the crystalline NbZr/a-Al2O3 interface was studied in ML-DFT-r2SCAN (remark: a learned potential made the glass; this method failed a lab check), where its effective work function equals 3.70 eV.

Within ML-DFT-r2SCAN, the crystalline PtTa/a-HfO2 interface (remark: a learned potential made the glass; this method failed a lab check) is found to have an effective work function of 4.20 eV.